# Machine-learning estimates for known or invented materials

Ca2Ag2Cu (space group Immm, #71); ML-r2SCAN meta-GGA; transverse speed of sound 1.90 km/s
La4Th2Zr (space group I-42d, #122); ML-r2SCAN meta-GGA; transverse speed of sound 1.55 km/s